Neural-network predictions (not first-principles results):

Task: estimate the ML-r²SCAN+rVV10 result for S and H on each other's sites in NaHSO4·H2O in Cc (charge: 0).
Answer: energy to exchange two nearby atoms 2.11 eV

Q: What does ML-r²SCAN+rVV10 with HSE06 band edges give for F-43m CdS(111)A on P21/c ZrO2(110)?
A: The valence offset (film less substrate) is 1.42 eV.

Q: What does ML-r²SCAN+rVV10 with HSE06 band edges give for a cubic TiN(100) contact to orthorhombic K2Se3(110) (remark: this method failed a lab check)?
A: The electron barrier is 0.38 eV.

Q: What does ML-r²SCAN+rVV10 with HSE06 band edges give for Cu(111)/CaCO3(10−14)?
A: The electron barrier is 3.73 eV.

Task: estimate the ML-HSE result for MoSc2N4 in No. 160.
Answer: formation energy -1.13 eV per atom

Task: estimate the ML-r²SCAN result for the Si_Rh + Rh_Si antisite pair in Rh4YSi4 in No. 137 (charge: 0).
Answer: energy to exchange two nearby atoms 2.10 eV

Q: What does ML-HSE06+SOC give for In0.75Al0.25P/In0.3125Al0.6875As0.375P0.625 on InAs0.6875P0.3125(110) (remark: this method failed a lab check)?
A: The hole barrier from the first layer into the second is -0.08 eV.

Task: estimate the ML-r²SCAN result for CuPSe3 in No. 136.
Answer: electron effective mass 1.21 electron masses

Q: What does an ML model of a learned potential give for amorphous Si59Al33Ti8 oxide?
A: The density is 2.39 g/cm³.

Task: estimate the ML-HSE06 with spin-orbit coupling where it matters, averaged at 300 K, over all directions result for PbSrLi2Sb2 in No. 148.
Answer: mean hole mass in HSE06 0.252 mₑ

Q: What does ML-HSE06+SOC give for an In0.125Ga0.875Sb/In0.5Ga0.5As0.875Sb0.125 heterostructure, (001) orientation, at the in-plane lattice constant of In0.375Al0.625As (remark: this method failed a lab check)?
A: The electron barrier from the first layer into the second is -0.68 eV.

Q: What does ML-r²SCAN give for amorphous Si16Ge9Te34S41 (remark: a learned potential made the glass)?
A: The static dielectric constant is 10.7.

Task: estimate the ML-r²SCAN result for Ga3ZnSr3 in No. 12.
Answer: bulk modulus 35.5 GPa

Task: estimate the ML-r²SCAN result for largely disordered HfCd deposited on amorphous ZrO2, with 2 O/nm² at the interface (remark: a learned potential made the glass).
Answer: unrelaxed work of separation 3.87 J/m²

Task: estimate the ML-r²SCAN+rVV10 result for glassy 89.5SiO2–10.5Ga2O3 (mol%) (remark: a learned potential made the glass).
Answer: Young's modulus 64 GPa

Task: estimate the ML-GGA-PBEsol result for the (100) surface plane of BeCdSe2 in No. 33.
Answer: ionization energy 6.06 eV

Q: What does ML-r²SCAN+rVV10 give for Nb(110)/BaO(001) (remark: this method failed a lab check)?
A: The work of separation is 1.26 J/m².

Task: estimate the ML-r²SCAN result for VZn3/GaN(10-10).
Answer: interface energy 1.52 J/m²

Q: What does ML-r²SCAN give for glassy 33.3Nb2O5–36.1WO3–25ZnO–5.6Al2O3 (mol%) (remark: a learned potential made the glass)?
A: The static dielectric constant is 14.6.

Q: What does ML-r²SCAN give for Ti9Nb3Fe8Co4 in P1?
A: The bulk modulus is 157 GPa.

Task: estimate the ML-r²SCAN result for Ga5Ba4Si in No. 119.
Answer: bulk modulus 35.6 GPa

Q: What does ML-r²SCAN give for the (2-1-14) surface plane of Zr9V2Cd6 in No. 163?
A: The surface energy is 1.50 J/m².

Task: estimate the ML-r²SCAN result for the (010) surface plane of ZnY2O4 in No. 12.
Answer: surface energy 0.99 J/m²

Q: What does an ML model of the study of adsorption in HSE06+D4 (starting from r²SCAN's structures) give for the (001) surface of K2LiUSe4 in P2/m?
A: The adsorption energy of OH by HSE06+D4 is 0.86 eV.

Q: What does ML-HSE give for Hf8Mn3SnO24 in Pbcn?
A: The electronic permittivity is 5.10.

Task: estimate the ML-r²SCAN+rVV10 result for the rhombohedral InF3(01-12)/hexagonal ZnO(0001)A interface, lattice match 2 (remark: this method failed a lab check).
Answer: work of separation 1.68 J/m²

Task: estimate the ML-r²SCAN+rVV10 result for CuCr6Te6 in C2.
Answer: plasma frequency 1.22 eV

Task: estimate the ML-r²SCAN with hybrid band edges result for a film of amorphous Sn0.6Nb0.4O2.2 on 4H-SiC (remark: a learned potential made the glass; this method failed a lab check).
Answer: electron barrier -0.79 eV

Q: What does ML-DFT-LDA give for the (011) surface plane of Sr3GeZn2Si3 in No. 63?
A: The surface energy is 0.91 J/m².

Task: estimate the ML-r²SCAN with HSE06's shift result for glassy 86.4SiO2–11.9Al2O3–1.7B2O3 (mol%) (remark: a learned potential made the glass; this method failed a lab check).
Answer: estimated Tauc gap 6.97 eV

Q: What does ML-r²SCAN give for the (010) surface of GaPaO4 in P2/c (from the bulk band edges)?
A: The ionization energy is 7.34 eV.

Q: What does ML-r²SCAN+rVV10 give for F-43m GaP(110) on Pnnm RuSb2(010) (remark: this method failed a lab check)?
A: The work of separation is 0.92 J/m².